ML estimates for known or invented materials (not simulated directly)

Q: What does ML-r2SCAN meta-GGA give for a (11̄0) slab of BiLaO₃ (space group P1̄, triclinic)?
A: The surface energy per unit area is 0.45 J m⁻².

Task: estimate the ML-r2SCAN+rVV10 result for amorphous La52Mg36Co12 oxide (remark: a learned potential made the glass).
Answer: formation energy E_f -3.20 eV per atom